Estimates from a network trained on simulations for possibly hypothetical materials (not first-principles results)

- Sc-Zr-Ru compound Sc3ZrRu4 in R-3m: ML-DFT-r2SCAN incompressibility 165 GPa
- amorphous SiO2/HfO2 interface modified by an oxide layer of 75 at.% Sc and 25 at.% U on a cation basis: ML-DFT-r2SCAN (remark: a learned potential made the glass; this method failed a lab check; the HfO2 is largely crystalline) V_th shift -0.141 V
- gadolinium indium oxide Gd3In5O12 in P1: ML-DFT-r2SCAN shear modulus 62 GPa
- melt-quenched amorphous ZrO2-ZnO (46 mol% ZnO, balance ZrO2): ML-r2SCAN+rVV10 (remark: a learned potential made the glass) Young's modulus (Y) 119 GPa
- melt-quenched amorphous La2O3-WO3 (47.3 mol% WO3, balance La2O3): ML-r2SCAN+rVV10 (remark: a learned potential made the glass) Young's modulus (Y) 65 GPa
- Ca8Zn8Te5As4S5 in P-1: ML-DFT-r2SCAN ΔE_f -1.33 eV per atom
- Au13B2 in P-1, (111) surface: ML-DFT-r2SCAN work function 5.10 eV
- Zn4Sb3P in P21, (0 1 0) slab: ML-r2SCAN+rVV10 γ_surf 0.58 J m-2